1. LiTi2Te4 (lithium titanium telluride) in #164, neutral Li vacancy, lithium-rich environment: ML-r2SCAN+rVV10 formation energy 1.6 eV
2. FeIrTa2O8 (iron iridium tantalum oxide) in #44: ML-r2SCAN+U mh* 4 mₑ
3. Pt(001) on Y2O3(110) (bixbyite structure): ML-r2SCAN+rVV10 with HSE06 band edges n-type barrier height 3.0 eV
4. β-(AlxGa1−x)2O3 (x = 0.25)/β-AlInxGa1−xO3 (x = 0.5) interface on a (010) β-Al0.75In0.5Ga0.75O3 substrate: an ML model of a dielectric-dependent hybrid with spin–orbit coupling (remark: this method failed a lab check) VBM of β-Al0.5Ga1.5O3 relative to β-AlIn0.5Ga0.5O3 0.2 eV
5. V2S3OF2 in #12: ML-r2SCAN+rVV10 estimated band gap Eg 0.2 eV
6. amorphous Sb38Ga6Si5Se51: ML-r2SCAN+D3 (remark: a learned potential made the glass) energy of formation per atom -0.2 eV per atom
7. Ba2IrNbO6 (barium iridium niobium oxide) in #12: ML-r²SCAN optical dielectric constant 6.6
8. Pt8Ga2P (platinum gallium phosphide) in #1, (01-1) surface plane: ML-RPBE ΔE_ads(OH) at the RPBE level 0.1 eV
9. LaGaZr2N4 (lanthanum gallium zirconium nitride) in #63: ML-HSE estimated band gap Eg 0.0 eV
10. SrCaSc2O5 (strontium calcium scandium oxide) in #11: ML-r²SCAN bulk modulus K 132 GPa
11. TlSbTeS in #26: ML-r2SCAN+rVV10 bulk modulus K 27 GPa
12. Zn5TeSe4 in #119, neutral Se vacancy, selenium-rich environment: ML-r2SCAN+rVV10 formation energy 3.8 eV
13. TlBi2ScTe2I6 in #5, (20-1) surface plane: ML-r2SCAN+rVV10 ionization potential 5.8 eV
14. C14H12ClF3O2 in #4: ML-HSE estimated band gap Eg 4.6 eV
15. Sc4HfS5 (scandium hafnium sulfide) in #71, hafnium–scandium anti-site defect pair, charge: 0: ML-r²SCAN formation energy of a close antisite pair -0.1 eV
16. ZnTe/InxAl1−xAs (x = 0.3125) interface on a (001) InP substrate: ML-HSE06 with spin–orbit coupling (remark: this method failed a lab check) CBM of In0.3125Al0.6875As relative to ZnTe -0.6 eV